| compound | space group | functional | mean electron mass [m_e] |
|---|---|---|---|
| Ba2DySbO6 | Fm-3m | ML-r2SCAN | 0.4 |
| triclinic C$_{7}$H$_{7}$NO$_{5}$B | P$\bar{1}$ | ML-r²SCAN+rVV10 | 5 |